ML estimates (not simulated directly).

crystal  functional  n-SBH [eV]
scandium trialuminide (111) coating on lanthanum gallate (010) (orthorhombic perovskite structure)  ML-r2SCAN+rVV10 with HSE06 band edges  2.0
iridium (001) coating on BaO-terminated barium stannate (001) (cubic perovskite structure)  ML-r2SCAN+rVV10 with HSE06 band edges  0.0
sodium (110) coating on zinc fluoride (110) (rutile structure)  ML-r2SCAN+rVV10 with HSE06 band edges  0.4
antimony (0001) coating on lead fluoride (111) (fluorite structure)  ML-r2SCAN+rVV10 with HSE06 band edges  2.5
bismuth (0001) coating on zinc metatitanate (10−14) (ilmenite structure)  ML-r2SCAN+rVV10 with HSE06 band edges  1.1
rhodium (001) coating on yttrium orthoaluminate (100) (orthorhombic perovskite structure)  ML-r2SCAN+rVV10 with HSE06 band edges  3.7
CuAu (101) coating on barium oxide (001) (rock salt structure)  ML-r2SCAN+rVV10 with HSE06 band edges  2.0
tungsten (110) coating on TiO2-terminated strontium titanate (001) (cubic perovskite structure)  ML-r2SCAN+rVV10 with HSE06 band edges  0.2
Ca(111) on PbF2(110) (fluorite structure)  ML-r2SCAN+rVV10 with HSE06 band edges  1.5
cadmium (0001) coating on lanthanum indate (100) (orthorhombic perovskite structure)  ML-r2SCAN+rVV10 with HSE06 band edges  1.3
iron (110) coating on lithium fluoride (001) (rock salt structure)  ML-r2SCAN+rVV10 with HSE06 band edges  5.7
In(101) on BAs(110) (zinc blende structure)  ML-r2SCAN+rVV10 with HSE06 band edges  1.5